Estimates for ideal, clean interfaces

Formula & Theory & Remark & Work of separation [J/m²] \\
\hline
Ta3B2(100) on a ZrGeO4(112) substrate & ML-r²SCAN+rVV10 & this method failed a lab check: work of separation & 3.4 \\
TiO2(100) [P42/mnm] on an AgAlSe2(101) substrate & ML-r²SCAN+rVV10 & - & 0.5 \\
P63/mmc ZrNi3(0001) on Fm-3m ScS(100) & ML-r²SCAN+rVV10 & - & 1.8 \\
ScRh3(110) on a perovskite CaSnO3(010) substrate & ML-r²SCAN+rVV10 & this method failed a lab check: work of separation & 2.7 \\